Output of a DFT surrogate for materials that may not exist (not calculations)

formula	space group	theory	vt [km s⁻¹]
Rh3Ca2O8	C2/m	ML-r2SCAN	2.97
TaY4AsO2	P4/mmm	ML-r2SCAN	2.97
Ru3Zn2Ti3TaMg3	C2	ML-r2SCAN	2.89
Sn7ThEr7Ba2F57	P21/c	ML-r2SCAN	2.30
NbCu7NiPd3	Fm-3m	ML-r2SCAN	2.44
Ag2Co2H7	I41/amd	ML-r2SCAN+U	2.55
MoMg2CaO6	C2/c	ML-r2SCAN+U	3.48
MgBa2O3	Immm	ML-r2SCAN	2.68
W5NbTa6	Immm	ML-r2SCAN	1.98
ZnGaLi4Se8	F-43m	ML-r2SCAN	1.72
C6H10MgCl4N2	P21/c	ML-r2SCAN+rVV10	2.21
Sr2Al4In2Ga9Sn	I4/mmm	ML-r2SCAN	1.94
SnTiSc2O6	P-3c1	ML-r2SCAN+rVV10	3.14
Y2In3Si	Fmmm	ML-r2SCAN	2.15
Rh4Sn5Ag4Zn2Al6	P3m1	ML-r2SCAN	2.16
ZnRhGaHf	F-43m	ML-r2SCAN	1.55
LaCa2Si4	Immm	ML-r2SCAN	3.80
Pt4Ni3Nb	I4/mmm	ML-r2SCAN	2.53
La3Mg6Zn2GaCo2Ni	Pmm2	ML-r2SCAN	2.31
Pd2NiPt9	P4/mmm	ML-r2SCAN	1.93
IrMg4O5	I4/m	ML-r2SCAN+U	4.12
La8Si5Rh2Se2	P3m1	ML-r2SCAN	2.33
CuZnCr4Se8	F-43m	ML-r2SCAN	2.29
YZnAl	P-6m2	ML-r2SCAN	3.51
CoHf(BO3)2	R-3	ML-r2SCAN+U	3.61
Zn12Ba	I4/mmm	ML-r2SCAN	2.35
InAl2Hf5	I4/mmm	ML-r2SCAN	2.27
Mn3Se4	R-3m	ML-r2SCAN+rVV10	1.93
antimony tetroxide	C2/m	ML-r2SCAN+rVV10	2.99
CaLa2N2	I4/mmm	ML-r2SCAN	2.68
CuIn6Ca8Ge	P4/mmm	ML-r2SCAN	2.24
Ta4In3P16Ru21	P-6m2	ML-r2SCAN	3.07